MgMnO2 [Fd-3m, no. 227]; ML-r²SCAN+U+rVV10; estimated bandgap energy: 2.8 eV
Ti2CoSnO7 [Pnnm, no. 58]; ML-r²SCAN (remark: without LO-TO splitting); highest phonon wavenumber at q = 0 (without LO–TO splitting): 787 cm^-1
Mo4Si2P7 [R3m]; ML-r²SCAN; shear modulus μ: 74 GPa
amorphous Sn82Al18 oxide; ML-r²SCAN+rVV10 (remark: a learned potential made the glass); dens.: 6.2 g cm⁻³
Na3Sc(BH4)6 [P2_1/c, no. 14]; ML-r²SCAN and HSE06; static dielectric constant: 6.2
YScO3 (001) (Pnma) covered by PtGe2 (010) (Pnnm); ML-r²SCAN+rVV10 with HSE06 band edges (remark: this method failed a lab check); electron injection barrier: 3.0 eV
Y7MnI12 [R-3, no. 148]; ML-r²SCAN+rVV10; conduction-band effective mass: 2.7 m₀
SrB4O6 [Cmcm, no. 63]; ML-r²SCAN; shear modulus μ: 55 GPa
ErAu/InP (110) stack; ML-r²SCAN; interfacial energy γ: -0.5 J/m²
Cu5In2 [C2/m, no. 12]; ML-r²SCAN; shear modulus μ: 36 GPa
Pm-3m PrMg(110) on R-3 CaPtF6(11-20), fit 2; ML-r²SCAN+rVV10 with HSE06 band edges (remark: this method failed a lab check; 4f levels left out); electron injection barrier: 1.0 eV
Y2ScGaFe4O12 [Imm2, no. 44]; ML-r²SCAN+U; formation energy: -2.6 eV/atom
CeCoO3 [Cmcm, no. 63], neutral O monovacancy, O-rich; ML-r²SCAN+U; ΔEf: 3.6 eV
Rb3Pa5O14 [P31m, no. 157]; ML-r²SCAN; B0: 104 GPa
C2/m Ni3Sn4(001) on R3m ZrCl2(0001); ML-r²SCAN+rVV10 with HSE06 band edges (remark: this method failed a lab check); electron injection barrier: 0.9 eV
Si0.65Sc0.35O1.825 glass; an ML model of a learned potential; dens.: 2.7 g cm⁻³